Estimates, from a fitted model

For each compound: ML-estimated lattice parameter a [angstroms]; ML-estimated shear modulus [gigapascals]
hexagonal SmTl6B3C6N6O3 (space group P63/mcm) is 9.31 14.6
tetragonal Ir0.8Cr0.2O2 (iridium chromium oxide) (space group P42/mnm) is 4.716 99
hexagonal BaKP (barium potassium phosphide) (space group P63/mmc) is 7.10 14.2
TiNiSnCo (space group F-43m) is 6.284 58
rhombohedral NbMn0.25Fe0.25Zn0.01In0.17Cd0.24Se3 (space group R-3) is 9.19 28.5
tetragonal SmMgSi2 (samarium magnesium silicide) (space group I41/amd) is 6.085 58
hexagonal Al8Cd3FeGe6 (aluminum cadmium iron germanide) (space group P-62m) is 8.03 38.7
trigonal MnZrSiO6 (space group P321) is 6.32 87
hexagonal Si1.03Ru2.97 (space group P63/mmc) is 4.919 114
GeSb (space group P63/mmc) is 4.069 24.9
Hg2OsO6 (space group Fm-3m) is 6.84 17.5
cubic Ce2Ho2O7 (cerium holmium oxide) (space group Fd-3m) is 7.09 76
Li2CdRh (space group F-43m) is 5.944 26.6
hexagonal Ca3SrSb2O9 (space group P63/mmc) is 6.38 58
Ru0.5Ir0.5Se2 (space group Pa-3) is 6.40 76
cubic TmOs4P12 (thulium osmium phosphide) (space group Im-3) is 7.91 105